Surrogate-model predictions

1. P63/mmc NbSe2(0001) on P4/nmm LaOCl(001): ML-estimated r2SCAN+rVV10 (remark: this method failed a lab check: work of separation) work of separation 0.25 J/m²
2. VTc (111) [Pm-3m] on a Cu (100) [Fm-3m] substrate: ML-estimated r2SCAN+rVV10 work of separation 3.54 J/m²
3. TiSi (001) [Pnma] on a ZnO (10-10) [P6_3mc] substrate: ML-estimated r2SCAN+rVV10 (remark: this method failed a lab check: work of separation) work of separation 1.77 J/m²
4. P-3m1 Ni2In3(01-11) on P-3m1 Ta2C(01-11): ML-estimated r2SCAN+rVV10 work of separation 2.77 J/m²
5. ScPt (110) [Pm-3m] on a LiZnN (110) [F-43m] substrate: ML-estimated r2SCAN+rVV10 (remark: this method failed a lab check: work of separation) work of separation 3.35 J/m²
6. RuB2 (001) [Pmmn] on a NbN (100) [Fm-3m] substrate: ML-estimated r2SCAN+rVV10 work of separation 2.66 J/m²
7. TaN (10-10) [P-6m2] on a Tm (10-10) [P6_3/mmc] substrate: ML-estimated r2SCAN+rVV10 work of separation 3.42 J/m²
8. Ni3C (10-14) [R-3c] on a KH (110) [Fm-3m] substrate: ML-estimated r2SCAN+rVV10 (remark: this method failed a lab check: work of separation) work of separation 1.45 J/m²
9. CoPt (101) [P4/mmm] on a Na (110) [Im-3m] substrate: ML-estimated r2SCAN+rVV10 work of separation 1.75 J/m²
10. Cmcm CaTi2O4(010) on Fm-3m Pb(111): ML-estimated r2SCAN+rVV10 work of separation 1.25 J/m²
11. YbIn (111) [Pm-3m] on a Cu (100) [Fm-3m] substrate: ML-estimated r2SCAN+rVV10 work of separation 2.59 J/m²
12. GdTaO4 (001) [P2/c] on a NdGaO3 (001) [Pnma] substrate: ML-estimated r2SCAN+rVV10 work of separation 2.12 J/m²
13. LaB6 (111) [Pm-3m] on a MgMoN2 (0001) [P6_3/mmc] substrate: ML-estimated r2SCAN+rVV10 (remark: this method failed a lab check: work of separation) work of separation 1.93 J/m²
14. F-43m GaN(100) on P4/nmm BaHCl(001): ML-estimated r2SCAN+rVV10 work of separation 1.36 J/m²
15. Tc (10-10) [P6_3/mmc] on a NbN (100) [Fm-3m] substrate: ML-estimated r2SCAN+rVV10 work of separation 3.34 J/m²
16. NdSe2 (100) [P2_1/c] on a MgS (100) [Fm-3m] substrate: ML-estimated r2SCAN+rVV10 work of separation 0.37 J/m²
17. BaNb7O9 (001) [P4/mmm] on a ScAl3 (111) [Pm-3m] substrate: ML-estimated r2SCAN+rVV10 work of separation 1.27 J/m²
18. InSe (0001) [P6_3/mmc] on a RbLuSe2 (11-20) [R-3m] substrate: ML-estimated r2SCAN+rVV10 work of separation 0.27 J/m²
19. Pb (111) [Fm-3m] on a PtSi (011) [Pnma] substrate: ML-estimated r2SCAN+rVV10 work of separation 1.46 J/m²
20. Ir2Si (010) [Pnma] on a W2B (001) [I4/mcm] substrate: ML-estimated r2SCAN+rVV10 work of separation 5.76 J/m²
21. OsAl2 (101) [I4/mmm] on a KCl (110) [Fm-3m] substrate: ML-estimated r2SCAN+rVV10 work of separation 0.57 J/m²
22. Cu (100) [Fm-3m] on a Ba2ZrO4 (001) [I4/mmm] substrate: ML-estimated r2SCAN+rVV10 (remark: this method failed a lab check: work of separation) work of separation 0.91 J/m²
23. TlCl (110) [Pm-3m] on a LiF (100) [Fm-3m] substrate: ML-estimated r2SCAN+rVV10 work of separation 0.3 J/m²
24. TaSb2 (20-1) [C2/m] on a NiB (110) [Cmcm] substrate: ML-estimated r2SCAN+rVV10 work of separation 2.05 J/m²
25. Nb3Ge (110) [Pm-3n] on a GaAs (110) [F-43m] substrate: ML-estimated r2SCAN+rVV10 (remark: this method failed a lab check: work of separation) work of separation 2.97 J/m²
26. Ni3P (110) [I-4] on a BeS (100) [F-43m] substrate: ML-estimated r2SCAN+rVV10 (remark: this method failed a lab check: work of separation) work of separation 1.13 J/m²
27. Si (111) [Fd-3m] on a ZnGeAs2 (110) [I-42d] substrate: ML-estimated r2SCAN+rVV10 work of separation 1.79 J/m²
28. MgPd (100) [Pm-3m] on a Tl2PtCl6 (100) [Fm-3m] substrate: ML-estimated r2SCAN+rVV10 (remark: this method failed a lab check: work of separation) work of separation 1.48 J/m²
29. film of Sr (001) on BaO (001): ML-estimated r2SCAN+rVV10 (remark: this method failed a lab check: a work of adhesion's change between two substrates) work of separation 0.57 J/m²
30. film of Ca (111) on SrHfO3 (001): ML-estimated r2SCAN+rVV10 (remark: this method failed a lab check: a work of adhesion's change between two substrates) work of separation 1.39 J/m²
31. YGe (111) [Cmcm] on a MoSe2 (0001) [P6_3/mmc] substrate: ML-estimated r2SCAN+rVV10 (remark: this method failed a lab check: work of separation) work of separation 0.57 J/m²
32. P63/mmc Ti2GaN(0001) on R-3m RbSmO2(0001): ML-estimated r2SCAN+rVV10 (remark: this method failed a lab check: work of separation) work of separation 0.45 J/m²